# Machine-learning estimates for possibly hypothetical materials (not calculations)

| compound | space group | case | theory | remark | result |
|---|---|---|---|---|---|
| La2AgAu | Pmc21, no. 26 | - | ML-r2SCAN | - | mean linear CTE at 300 K 12.6 ppm/K |
| amorphous Si57Al28La15 oxide | - | - | ML-r2SCAN | a learned potential made the glass | ΔEf -3.10 eV/atom |
| Gd16Bi2O27 | Pmma, no. 51 | Cr-for-Bi substitution | ML-r2SCAN with HSE06 band edges | further charges may be stable | (+/0) donor level above the valence band 1.40 eV |
| B8H10MnN12 | P-1, no. 2 | - | ML-r2SCAN+rVV10 | - | compression modulus 35.4 GPa |
| ML MoSi2N4 in contact with Pt(100) | - | - | ML-r2SCAN+rVV10 with HSE06 band edges | this method failed a lab check | electron Schottky barrier 1.31 eV |
| film of bcc Ta(100) on orthorhombic SrN6(113) | - | - | ML-r2SCAN+rVV10 with HSE06 band edges | this method failed a lab check | electron Schottky barrier 1.47 eV |
| (ZrO2)0.4(SiO2)0.31(HfO2)0.29 glass | - | - | ML-r2SCAN | a learned potential made the glass | static relative permittivity 14.2 |
| KGa2Te6I9 | P1, no. 1 | - | ML-r2SCAN | - | electronic contribution to the dielectric constant from r2SCAN 5.77 |
| Zr3N4 | Pmn21, no. 31 | - | ML-r2SCAN | - | predicted band-gap energy 1.03 eV |
| P42/mnm RuO2(110) on R-3c Cr2O3(0001) | - | - | ML-r2SCAN+rVV10 with HSE06 band edges | this method failed a lab check | electron Schottky barrier 2.81 eV |
| Ru3S5F2 | Aem2, no. 39 | - | ML-HSE06 | - | predicted band-gap energy 1.08 eV |
| Ti2ZnN | Cmcm | (100) surface | ML-r2SCAN | - | energy of adsorption of CO (r²SCAN meta-GGA) -2.32 eV |
| monolayer PtSe2 on TiC(100) | - | - | ML-r2SCAN+rVV10 | - | unrelaxed interfacial cleavage energy 0.65 J m⁻² |
| GaCr3S6 | I41/amd, no. 141 | (110) face | ML-r2SCAN+rVV10 | - | IP 5.80 eV |
| Ca2Ag(VO4)2 | C2221, no. 20 | - | ML-r2SCAN | - | compression modulus 85 GPa |
| Ag2VO5 | C2/c, no. 15 | (110) face | ML-r2SCAN | - | specific surface energy 0.43 J m⁻² |
| ZnPt5 | C2/m | (010) surface | ML-r2SCAN | - | workfunction 5.31 eV |
| Li2HfN2 | P-3m1, no. 164 | - | ML-r2SCAN | - | static dielectric constant κ 33.0 |
| Ho3LuAg4O8 | P1, no. 1 | - | ML-r2SCAN+rVV10, without spin-orbit coupling, over all directions | - | electron effective mass 0.60 mₑ |
| junction between β-Al0.75In0.5Ga0.75O3 and β-Ga2O3, (010) orientation, at the in-plane lattice constant of β-Al0.5In0.5GaO3 | - | - | an ML model of a dielectric-dependent hybrid+SOC | this method failed a lab check | band offset CBM(β-Ga2O3) − CBM(β-Al0.75In0.5Ga0.75O3) -0.09 eV |
| WRh3 deposited on Si(001), with interfacial Ge | - | - | ML-r2SCAN with HSE06 band edges | this method failed a lab check | electron Schottky barrier 0.63 eV |
| Mg3AsP | F-43m, no. 216 | (As_Mg + Mg_As) defect complex, charge: 0 | ML-r2SCAN | - | formation energy of a pair of neighbouring anti-site defects 4.67 eV |
| HoZn2In | Fm-3m | - | ML-r2SCAN | - | plasma frequency 5.25 eV |
| (HfO2)0.795(Nb2O5)0.163(Al2O3)0.042 glass | - | - | ML-r2SCAN with HSE06's shift | a learned potential made the glass; this method failed a lab check | predicted optical gap E_opt from Tauc extrapolation 4.36 eV |
| amorphous SiO2/HfO2 stack with an oxide layer whose cations are 50% boron and 50% vanadium | - | - | ML-r2SCAN | a learned potential made the glass; this method failed a lab check; the HfO2 is largely crystalline | ΔVt -0.195 V |
| Sr3Ga2O6 | I4/mmm, no. 139 | at T = 300 K | ML-r2SCAN | - | lattice contribution to thermal conductivity in the isotopically pure limit 5.6 W/(m K) |
| Al4GeO8 | C2/m | interstitial O, in the growth that favours it most | ML-r2SCAN with HSE06 band edges | further charges may be stable | defect formation energy at mid-gap 3.07 eV |
| PbSnP2S6 | P21, no. 4 | (10-1) face, from the bulk band edges | ML-HSE06 | - | IP 6.31 eV |
| Al0.78P0.15Y0.07O1.139N0.34 glass | - | - | ML-r2SCAN | a learned potential made the glass | static relative permittivity 9.0 |
| K8MgNi3S2O6 | P-4, no. 81 | - | ML-HSE06 | - | ε∞ 3.07 |
| TaP2NCl12 | C2/c | - | ML-r2SCAN+rVV10 | - | predicted band-gap energy 3.22 eV |
| (SiO2)0.741(ZrO2)0.201(Na2O)0.032(B2O3)0.026 glass | - | - | ML-r2SCAN | a learned potential made the glass | static relative permittivity 5.89 |